## Ca3Cu4Ag4 (#71), neutral V_Ca
ML-r2SCAN results
vacancy-induced Δμ_tot: 0.004 μB

## Ge5Te2S8 (#82), neutral V_Ge
ML-r2SCAN results
vacancy-induced Δμ_tot: -0.001 μB

## HgGa2Se4 (I-4), neutral Se vacancy
ML-r2SCAN+rVV10 results
vacancy-induced Δμ_tot: 0.003 μB

## Nd9Sc4Sn5N5 (#44), neutral V_N
ML-r2SCAN results
remark: 4f moments left out
vacancy-induced Δμ_tot: 0.004 μB

## YFe2 (P6/mmm), neutral Fe vacancy
ML-r2SCAN results
vacancy-induced Δμ_tot: -0.862 μB

## NbCoGe (#62), neutral V_Co
ML-r2SCAN results
vacancy-induced Δμ_tot: 0.006 μB

## AgAcW2O8 (#82), neutral V_Ag
ML-r2SCAN results
vacancy-induced Δμ_tot: 0.587 μB

## KLaTe2 (#166), neutral V_La
ML-r2SCAN+rVV10 results
vacancy-induced Δμ_tot: 1.003 μB